Formula; Space group; System; Theory; Remark; Result
Ta3V4Sn; P4/mmm; (113)-oriented surface; ML-RPBE; -; RPBE ΔE_ads(*H) -0.95 eV
MnZn3Te4; Pmn21; (010) surface; an ML model of the study of adsorption in HSE06+D4 (starting from r²SCAN+rVV10's structures); -; adsorption energy of sulfur from HSE06 with the D4 dispersion correction 0.50 eV
Sr3CaSc2Zn15In2; P4/nmm; -; ML-r²SCAN; -; formation energy from the elements -0.29 eV atom⁻¹
TaNi3/H-terminated diamond (001) metal-semiconductor junction; -; -; ML-r²SCAN; -; specific interfacial energy 2.58 J/m²
Xe (100) (Fm-3m)/Rb2PtCl6 (100) (Fm-3m) interface, fit 4; -; -; ML-r²SCAN+rVV10 with HSE06 band edges; -; Ev(Xe) - Ev(Rb2PtCl6) -1.55 eV
β-Al1.5In0.25Ga0.25O3/β-Al0.5In0.25Ga1.25O3 interface, coherently strained to (010)-oriented β-Al0.5In0.5GaO3; -; -; an ML model of a dielectric-dependent hybrid with spin–orbit coupling; this method failed a lab check; Ec(β-Al0.5In0.25Ga1.25O3) - Ec(β-Al1.5In0.25Ga0.25O3) -0.68 eV
Ba6RhPt2Au; R3; -; ML-r²SCAN; -; predicted band-gap energy 0.00 eV
PtHfO4; Cmmm; (100)-oriented surface; ML-r²SCAN+U; -; surface energy per unit area 1.47 J/m²
Sc3Mo3B4; Amm2; (122)-oriented surface; an ML model of the study of adsorption in HSE06 (starting from r²SCAN's structures); -; energy of adsorption of CO from the Heyd–Scuseria–Ernzerhof (HSE06) functional -3.01 eV
Hf3Ni on top of a-Al2O3, with 7 O/nm² at the interface; -; -; ML-r²SCAN; a learned potential made the glass; rigid work of separation 2.94 J/m²
La(001) on CaO(001) (rock salt structure); -; -; ML-r²SCAN+rVV10 with HSE06 band edges; -; electron injection barrier 1.12 eV
LiNiS4; P2/m; -; ML-r²SCAN+rVV10; -; formation energy from the elements -0.49 eV atom⁻¹